Estimates for ideal, clean interfaces

{"formula": "I4/mcm Cr5B3(001) on Pm-3m FeNi3(100)", "xc": "ML-r²SCAN+rVV10", "work of interfacial separation [J m-2]": 6.5}
{"formula": "P4₂/nmc HfO₂(001)/Pm-3m ScF₃(100)", "xc": "ML-r²SCAN+rVV10", "work of interfacial separation [J m-2]": 1.43}
{"formula": "I4/mcm Mo₂B(211)/Fm-3m YP(100)", "xc": "ML-r²SCAN+rVV10", "work of interfacial separation [J m-2]": 2.57}
{"formula": "Cmcm CaTi₂O₄(001)/Cmcm ScSi(001)", "xc": "ML-r²SCAN+rVV10", "work of interfacial separation [J m-2]": 1.46}
{"formula": "I4/mmm Sr₂TiO₄(001)/I4₁/a BaWO₄(001)", "xc": "ML-r²SCAN+rVV10", "work of interfacial separation [J m-2]": 0.88}
{"formula": "I-4 Zr₃Te(110)/Pm-3m CoAl(110)", "xc": "ML-r²SCAN+rVV10", "work of interfacial separation [J m-2]": 3.95}
{"formula": "Cmcm ScGe₂(010)/I4₁/a SrMoO₄(001)", "xc": "ML-r²SCAN+rVV10", "remark": "this method failed a lab check: work of separation", "work of interfacial separation [J m-2]": 1.48}
{"formula": "P6₃/mmc Ru(10-11)/P4/mmm CuAu(101)", "xc": "ML-r²SCAN+rVV10", "work of interfacial separation [J m-2]": 3.91}